Ti$_{5}$Sn$_{3}$ on top of 3C-SiC(001)
functional: ML-r2SCAN with HSE06 band edges
remark: this method failed a lab check
E$_{c}$ − E$_{F}$ at the interface: 0.3 eV

Ti$_{2}$AlC on top of ZnO(10$\bar{1}$0)
functional: ML-r2SCAN with HSE06 band edges
remark: this method failed a lab check
E$_{c}$ − E$_{F}$ at the interface: -0.2 eV

TiSi on top of diamond(110)
functional: ML-r2SCAN with HSE06 band edges
remark: this method failed a lab check
E$_{c}$ − E$_{F}$ at the interface: 4.3 eV

PtSb on top of InAlAs$_{2}$(001)
functional: ML-r2SCAN with HSE06 band edges
remark: this method failed a lab check
E$_{c}$ − E$_{F}$ at the interface: 0.6 eV

Pt$_{3}$In on top of GaN(0001)
functional: ML-r2SCAN with HSE06 band edges
remark: this method failed a lab check
E$_{c}$ − E$_{F}$ at the interface: 1.5 eV

MgAg on InGaAs2(001)
functional: ML-r2SCAN with HSE06 band edges
remark: this method failed a lab check
E$_{c}$ − E$_{F}$ at the interface: -0.2 eV

ScRu on top of GaP(110)
functional: ML-r2SCAN with HSE06 band edges
remark: this method failed a lab check
E$_{c}$ − E$_{F}$ at the interface: 1.1 eV

Ni$_{2}$In$_{3}$ on top of CdZnTe$_{2}$(001)
functional: ML-r2SCAN with HSE06 band edges
remark: this method failed a lab check
E$_{c}$ − E$_{F}$ at the interface: 0.6 eV

NbRh on top of AlGaN$_{2}$(0001)
functional: ML-r2SCAN with HSE06 band edges
remark: this method failed a lab check
E$_{c}$ − E$_{F}$ at the interface: 1.6 eV

NbRh on top of CdTe(110)
functional: ML-r2SCAN with HSE06 band edges
remark: this method failed a lab check
E$_{c}$ − E$_{F}$ at the interface: 0.0 eV

TaPd$_{3}$ on top of SiGe(001)
functional: ML-r2SCAN with HSE06 band edges
remark: this method failed a lab check
E$_{c}$ − E$_{F}$ at the interface: 0.7 eV

Zr$_{2}$Si on top of ZnO(0001)
functional: ML-r2SCAN with HSE06 band edges
remark: this method failed a lab check
E$_{c}$ − E$_{F}$ at the interface: -0.5 eV

Pt2Si on AlN(000-1)
functional: ML-r2SCAN with HSE06 band edges
remark: this method failed a lab check
E$_{c}$ − E$_{F}$ at the interface: 2.5 eV

VNi2Ga on AlN(0001)
functional: ML-r2SCAN with HSE06 band edges
remark: this method failed a lab check
E$_{c}$ − E$_{F}$ at the interface: 2.4 eV

PdZn on top of GaSb(001)
functional: ML-r2SCAN with HSE06 band edges
remark: this method failed a lab check
E$_{c}$ − E$_{F}$ at the interface: 0.3 eV

Yb on top of H-terminated diamond(001)
functional: ML-r2SCAN with HSE06 band edges
remark: this method failed a lab check
E$_{c}$ − E$_{F}$ at the interface: 3.6 eV

Ni$_{2}$Ge on top of AlGaN$_{2}$(000$\bar{1}$)
functional: ML-r2SCAN with HSE06 band edges
remark: this method failed a lab check
E$_{c}$ − E$_{F}$ at the interface: 2.3 eV

ZrRu on top of β-Ga$_{2}$O$_{3}$(100)
functional: ML-r2SCAN with HSE06 band edges
remark: this method failed a lab check
E$_{c}$ − E$_{F}$ at the interface: 0.1 eV

NiSi on top of N-terminated diamond(111)
functional: ML-r2SCAN with HSE06 band edges
remark: this method failed a lab check
E$_{c}$ − E$_{F}$ at the interface: 0.9 eV

Rh2Si on ZnO(0001)
functional: ML-r2SCAN with HSE06 band edges
remark: this method failed a lab check
E$_{c}$ − E$_{F}$ at the interface: -0.4 eV

LaRh$_{2}$ on top of AlAs(110)
functional: ML-r2SCAN with HSE06 band edges
remark: this method failed a lab check
E$_{c}$ − E$_{F}$ at the interface: 0.8 eV

ReO$_{3}$ on top of Si(110)
functional: ML-r2SCAN with HSE06 band edges
remark: this method failed a lab check
E$_{c}$ − E$_{F}$ at the interface: 0.5 eV

LaB$_{6}$ on top of AlGaSb$_{2}$(001)
functional: ML-r2SCAN with HSE06 band edges
remark: this method failed a lab check
E$_{c}$ − E$_{F}$ at the interface: 0.5 eV

CoGa$_{3}$ on top of ZnTe(001)
functional: ML-r2SCAN with HSE06 band edges
remark: this method failed a lab check
E$_{c}$ − E$_{F}$ at the interface: 1.1 eV